Estimates, from a fitted model

Each compound, then its ML-estimated atomic volume [Å^3]
Na₂H₄Rh is 12.28
La₂Si₃Cu is 21.5
Cs₂KHf₆MnN₆ is 17.67
ErBi₂F₉ is 13.74
LiAsS₆N₄O₂F₆ is 17.06
Zr₂Bi₂RuPd is 21.7
La₆H₄Br₅Mo₂Se₄ is 23.5
Nd₃RuI₃ is 34.2
Fe₂Sr₁₀BrF₂₅ is 15.29
Tb₂CuGd₄O₁₀ is 13.40
La₃AuCCl₃ is 25.3
LiAs4ClO6 is 15.94
As₉O₁₇ is 14.01
Sr₃HfTi₂Te₉ is 30.6
La₂CBr is 24.7
Rb₃Fe(ONa)₆ is 16.84
MnSb₆Se₂ is 27.2
PrGd₂BrO₄ is 17.44
Na₂Ga₂B₂O₇ is 12.24
SnICl is 31.5
V₀.₉₅Mn₀.₀₅ is 13.64
GaBPbO₃F₂ is 11.70
Sr₄TeS₂O₄ is 20.7
Cd₃Sb₂SnS₈ is 23.4